A fitted model's guesses for possibly hypothetical materials (not simulated directly)

ML-HSE06 hybrid DFT run on C₄H₆O₃S₂ (space group P2₁/c), (001) slab, from the bulk band edges finished: ionization potential = 6.31 eV
ML-HSE06 hybrid DFT run on potassium pentasulfide (K₂S₅) (space group P2₁2₁2₁), (011) slab, from the bulk band edges finished: ionization potential = 4.94 eV
ML-r2SCAN+rVV10 run on yttrium(III) telluride (Y₂Te₃) (space group C2/m), (101̄) slab, from the bulk band edges finished: ionization potential = 5.16 eV
ML-r2SCAN meta-GGA run on Zr₅Ca₇Te₃O₂₃ (space group P3̄c1), (101̄0) slab, from the bulk band edges finished: ionization potential = 4.50 eV
ML-r2SCAN+rVV10 run on SrYAgSe3 (space group Cmcm), (001) surface, from the bulk band edges finished: ionization potential = 5.06 eV
ML-HSE06 hybrid DFT run on barium hexahydroxocuprate(II) (Ba₂Cu(OH)₆) (space group P2₁/c), (001) slab, from the bulk band edges finished: ionization potential = 5.16 eV
ML-HSE06 hybrid DFT run on FePbF₅ (space group P2₁/c), (010) slab, from the bulk band edges finished: ionization potential = 8.75 eV
ML-HSE06 hybrid DFT run on MoNdBa₂O₆ (space group P1̄), (122) slab, from the bulk band edges (remark: 4f levels left out) finished: ionization potential = 4.16 eV